Machine-learning estimates for possibly hypothetical materials.

cubic Ba2BiSbO6 (1 0 0) surface, from the bulk band edges by ML-r²SCAN → electron affinity 1.36 eV
Ca3GeSe2S2 [Cc], (010) surface, from the bulk band edges by ML-HSE → electron affinity 2.74 eV
CsRu(CN)3 (1 0 0) surface [I-43m, cubic], from the bulk band edges by ML-r2SCAN+rVV10 → electron affinity 2.06 eV
CaLa2IrO6 (1 0 -1) surface [P21/c, monoclinic], from the bulk band edges by ML-r²SCAN → electron affinity 3.65 eV